Estimated by a model fitted to DFT

Task: estimate the estimated HSE result for As on C's site next to O on C's site in 4H-SiC in P63mc (remark: shallow levels aren't counted).
Answer: (+/3+) defect level above the top of the valence band 1.31 eV